# Learned estimates of DFT results for real and hypothetical materials

When Cu(111) in contact with CaTiO₃(100) is calculated with ML-r2SCAN+rVV10 with HSE06 band edges, the n-type barrier height is 0.2 eV.